A fitted model's guesses for materials that may not exist.

LiO2Rb (010) surface in C2/m, #12 by ML-DFT (r2SCAN) => ionization energy 3.0 eV
CrCsS7Sb2 in C2, #5 by ML-DFT (r2SCAN) => hole mass 5 m_e
GeSe in Pnma, #62 by ML-r2SCAN+rVV10 => hole mass 0.6 m_e
CoAl(110) on top of rock salt-type CaO(001) by ML-r2SCAN+rVV10 (remark: this method failed a lab check) => work of separation 0.9 J/m²
glassy Te-Ge-Ag (29 at.% Ge and 17 at.% Ag, balance Te) by ML-r2SCAN with HSE06's shift (remark: a learned potential made the glass; this method failed a lab check) => estimated Tauc gap 0.3 eV
4H-SiC channel with an amorphous BO0.33N0.78 dielectric by ML-r2SCAN with hybrid band edges (remark: a learned potential made the glass; this method failed a lab check) => electron barrier 2.6 eV
Cs2MgTe6As4 in P-1 by ML-DFT (r2SCAN) => mean electron effective mass 0.7 m_e
Mg4Zr5SiPt in P1 by ML-DFT (r2SCAN) => phonon-limited resistivity at 300 K 98 μΩ cm